Values estimated by a neural network for possibly hypothetical materials (not calculations)

Within ML-r²SCAN+rVV10 with HSE06 band edges, the NbS2–monolayer h-BN interface (remark: this method failed a lab check) is found to have an electron barrier height of 3.9 eV.

Within ML-r²SCAN+rVV10 with HSE06 band edges, the Sn(100)–monolayer MoSSe (Se side down) interface (remark: this method failed a lab check) is found to have an electron barrier height of 0.8 eV.

the Bi(0001)–monolayer ZrNCl interface was studied in ML-r²SCAN+rVV10 with HSE06 band edges (remark: this method failed a lab check), where its electron barrier height equals 0.2 eV.

Within ML-r²SCAN+rVV10 with HSE06 band edges, the Cu3Au(111)–monolayer SnSe2 interface (remark: this method failed a lab check) is found to have an electron barrier height of 0.0 eV.

the Ti3C2Cl2–monolayer SnO interface was studied in ML-r²SCAN+rVV10 with HSE06 band edges (remark: this method failed a lab check), where its electron barrier height equals 2.5 eV.

Within ML-r²SCAN+rVV10 with HSE06 band edges, the Re(0001)–monolayer SnSe interface (remark: this method failed a lab check) is found to have an electron barrier height of 0.7 eV.

the NbS2–monolayer MoSSe (Se side down) interface was studied in ML-r²SCAN+rVV10 with HSE06 band edges (remark: this method failed a lab check), where its electron barrier height equals 1.8 eV.

Within ML-r²SCAN+rVV10 with HSE06 band edges, the NbS2–monolayer Bi2Se3 interface (remark: this method failed a lab check) is found to have an electron barrier height of 0.5 eV.

Within ML-r²SCAN+rVV10 with HSE06 band edges, the TiTe2–monolayer ZrS2 interface (remark: this method failed a lab check) is found to have an electron barrier height of 0.3 eV.

Within ML-r²SCAN+rVV10 with HSE06 band edges, the AuIn2(111)–monolayer PtSe2 interface (remark: this method failed a lab check) is found to have an electron barrier height of 0.8 eV.

Within ML-r²SCAN+rVV10 with HSE06 band edges, monolayer WSSe (S side down) on Ag(111) (remark: this method failed a lab check) is found to have an electron barrier height of 0.3 eV.

the RuO2(110)–monolayer phosphorene interface was studied in ML-r²SCAN+rVV10 with HSE06 band edges (remark: this method failed a lab check), where its electron barrier height equals 0.4 eV.